Values estimated by a neural network (not simulated directly)

Calculations on amorphous SiO2/HfO2 with a mixed-oxide dipole layer (75% Rb, 25% Mg) with ML-DFT-r2SCAN (remark: a learned potential made the glass; this method failed a lab check; the HfO2 is largely crystalline) yield a change in threshold voltage of -1.785 V.

With ML-r²SCAN with HSE06 band edges, we obtain for RhO2/diamond(100) (remark: this method failed a lab check) an electron Schottky barrier of 3.79 eV.

With ML-DFT-r2SCAN, we obtain for the (110) surface of BeAs2 [Pna21] a valence band maximum below the vacuum level of 5.13 eV.

With an ML model of a dielectric-dependent hybrid + spin-orbit coupling, we obtain for the β-AlGaO3/β-Al1.5In0.25Ga0.25O3 heterojunction, coherently strained to (001)-oriented β-Al0.25In0.25Ga1.5O3 (remark: this method failed a lab check) a conduction band lineup (β-Al1.5In0.25Ga0.25O3 measured from β-AlGaO3) of 0.01 eV.